# Surrogate-model predictions (not calculations)

Within ML-r2SCAN+rVV10 with HSE06 band edges, tetragonal copper(I) sulfide (102) grown on tetragonal barium titanate (110) is found to have a valence offset (film less substrate) of 2.29 eV. Within ML-DFT (r2SCAN), FrSc9Ir8Pt4Al5Te2 in Pmmm is found to have a shear modulus of 47.6 GPa. orthorhombic Al5 Ca2 Fe3 in No. 36 was studied in ML-DFT (r2SCAN), where its shear modulus equals 41.7 GPa. Within ML-hybrid DFT (HSE06), rhombohedral Cr1 O12 Pu3 Rb2 in No. 166 is found to have an estimated band gap of 1.88 eV. amorphous B72Si28 at 2.188 g/cm³ was studied in ML-DFT (r2SCAN) (remark: a learned potential made the glass), where its static dielectric constant equals 18.8. a (0001)-oriented hexagonal Ca2 Lu3 Mg1 surface in No. 194 was studied in ML-BEEF-vdW, on RPBE's structures, where its adsorption energy of O by BEEF-vdW equals -3.43 eV. amorphous 81.8Bi2O3·18.2SiO2 was studied in ML-r2SCAN with HSE06's shift (remark: a learned potential made the glass; this method failed a lab check), where its estimated Tauc gap equals 3.17 eV. Within ML-DFT (r2SCAN), monoclinic Mn1 O11 Pd1 Pu2 Rb1 Zr1 in No. 8 is found to have a formation energy of -2.49 eV per atom. Within ML-DFT (r2SCAN), tetragonal In1 Mg1 Sr4 in No. 123 is found to have a phonon-limited resistivity at 300 K of 36.1 μΩ cm. monoclinic ordered VIrGe0.5Si0.5 in No. 6 was studied in ML-hybrid DFT (HSE06), where its estimated band gap equals 1.10 eV. Within ML-r2SCAN with HSE06 band edges, a Cr monovacancy in monoclinic Al1 Cr1 La2 S6 in No. 14 (in the growth that favours it most) (remark: further charges may be stable) is found to have a formation energy with Fermi level in mid gap of 1.86 eV. amorphous 72.4B2O3·27.6SiO2 was studied in ML-r2SCAN+rVV10 (remark: a learned potential made the glass), where its formation energy equals -2.62 eV/atom.